Surrogate-model predictions

| crystal | theory | remark | work of separation per unit area [J/m²] |
|---|---|---|---|
| Ti5Se4(100)/NbGa3(001) interface | ML-estimated r2SCAN+rVV10 | - | 1.17 |
| hafnium diboride (10-11)/ThRh3(100) interface | ML-estimated r2SCAN+rVV10 | - | 5.22 |
| F-43m HfPdSn(100) on F-43m CdSe(100) | ML-estimated r2SCAN+rVV10 | - | 1.93 |
| Zr3AlN(010)/trititanium aluminide (20-21) interface | ML-estimated r2SCAN+rVV10 | - | 3.74 |
| rhodium(111)/niobium-tin(110) interface | ML-estimated r2SCAN+rVV10 | - | 5.44 |
| gadolinium niobate (010)/magnesium hydride (100) interface | ML-estimated r2SCAN+rVV10 | - | 0.94 |
| Fm-3m Au(100) on R-3c TeO3(11-20) | ML-estimated r2SCAN+rVV10 | this method failed a lab check: work of separation | 1.57 |
| rhodium(110)/ruthenium(10-10) interface | ML-estimated r2SCAN+rVV10 | - | 4.81 |
| Ta2GaC(0001)/titanium diboride (0001) interface | ML-estimated r2SCAN+rVV10 | - | 7.76 |
| I4/mmm NbGa3(101) on P63/mmc TiSe(10-10) | ML-estimated r2SCAN+rVV10 | - | 1.58 |
| Hf3AlN(021)/body-centered cubic tungsten(110) interface | ML-estimated r2SCAN+rVV10 | - | 4.74 |
| Pm-3m MgAu(110) on Fm-3m HfC(100) | ML-estimated r2SCAN+rVV10 | - | 1.68 |
| nickel(100)/Cu3Sn(100) interface | ML-estimated r2SCAN+rVV10 | - | 3.67 |
| Ibam Ti6Ge5(010) on F-43m AlSb(110) | ML-estimated r2SCAN+rVV10 | this method failed a lab check: work of separation | 1.46 |
| NbRu(101)/YMg(111) interface | ML-estimated r2SCAN+rVV10 | - | 2.82 |
| thorium(100)/platinum disulfide (0001) interface | ML-estimated r2SCAN+rVV10 | this method failed a lab check: work of separation | 2.48 |